Ca$_{2}$InSbO$_{6}$ [P2$_{1}$/c]
functional: ML-r2SCAN
r2SCAN electronic dielectric constant: 3.9

MoAsOF$_{9}$ [P2$_{1}$/c]
functional: ML-r2SCAN and r2SCAN+rVV10
high-frequency dielectric constant ε$_{∞}$: 2.2

In$_{2}$TeS [P3m1]
functional: ML-r2SCAN
r2SCAN electronic dielectric constant: 7.5

NdInBr$_{3}$ [C2/m]
functional: ML-r2SCAN
r2SCAN electronic dielectric constant: 4.9

SrZn$_{3}$(CO$_{3}$)$_{4}$ [R32]
functional: ML-r2SCAN
high-frequency dielectric constant ε$_{∞}$: 3.0

GaMoBiO6 [Pnn2]
functional: ML-r2SCAN and HSE06
high-frequency dielectric constant ε$_{∞}$: 5.2

BiIn$_{7}$Sb$_{2}$Te$_{6}$ [C2]
functional: ML-r2SCAN
r2SCAN electronic dielectric constant: 12

Na2LiBe2H7 [P-421m]
functional: ML-r2SCAN
high-frequency dielectric constant ε$_{∞}$: 2.8

HfNiN$_{2}$ [P2$_{1}$/c]
functional: ML-HSEsol
high-frequency dielectric constant ε$_{∞}$: 10

NdGaO3 [R-3c]
functional: ML-r2SCAN
high-frequency dielectric constant ε$_{∞}$: 4.5

MoSe$_{2}$Te$_{2}$ [P3m1]
functional: ML-r2SCAN
r2SCAN electronic dielectric constant: 14

BaLaBi$_{3}$BO$_{9}$ [P1]
functional: ML-r2SCAN
r2SCAN electronic dielectric constant: 6.1

monazite-type lanthanum chromate(V)
functional: ML-r2SCAN
high-frequency dielectric constant ε$_{∞}$: 5.1

ScSb$_{3}$O$_{6}$(PO$_{4}$)$_{2}$ [R-3m]
functional: ML-r2SCAN
r2SCAN electronic dielectric constant: 3.2

ZnCdFeSe2S [I-4m2]
functional: ML-HSE06
high-frequency dielectric constant ε$_{∞}$: 6.0

Mg$_{7}$Al$_{22}$O$_{40}$ [C2]
functional: ML-HSE06
high-frequency dielectric constant ε$_{∞}$: 2.8